Ga2AlAsTe3 in Pbcm
functional: ML-r2SCAN+rVV10
hole mass: 0.53 mₑ

Ga₃MgSn₆Y₆ in P2₁/m
functional: ML-DFT (r2SCAN)
bulk resistivity at room temperature: 50 micro-ohm cm

crystalline CaZr/HfO₂, interfacial oxygen 7 nm⁻²
functional: ML-DFT (r2SCAN)
remark: a learned potential made the glass
rigid work of separation: 3.22 J/m2

CaNi₂P₂ in Fddd
functional: ML-DFT (r2SCAN)
free-carrier plasma frequency: 3.73 eV

Nb₅Sb₄ in I4/m, niobium vacancy (v_Nb) diffusion, path: the easiest
functional: ML-r2SCAN on a learned potential's paths
diffusion barrier: 2.41 eV

ZnO(0001) with a Ni overlayer
functional: ML-r2SCAN with HSE06 band edges
remark: this method failed a lab check
ΦBn: 0.66 eV

AlCuScY in F4̄3m
functional: ML-r2SCAN+rVV10
estimated band gap Eg: 0.00 eV

CNb₃Zn₃ in Fd3̄m
functional: ML-DFT (r2SCAN)
free-carrier plasma frequency: 2.01 eV